Estimated by a model fitted to DFT

With surrogate r2SCAN+rVV10, we obtain for Fm-3m PbF2(110) on Pm-3m CsPbBr3(110) an interface separation energy of 0.34 J m⁻².